Estimates, from a fitted model

At room temperature the ML-estimated Knoop hardness of MnGaCu2 is approximately 2.60 GPa.

At room temperature the ML-estimated Knoop hardness of AgAsHgS₂.₈₈Se₀.₁₂ is approximately 1.13 GPa.